Neural-network predictions for known or invented materials (not simulated directly)

## Ca$_2$Sr$_5$Ba$_6$Ge$_{10}$ (C2/c)
ML-DFT (r2SCAN) results
ε″(633 nm): 13.2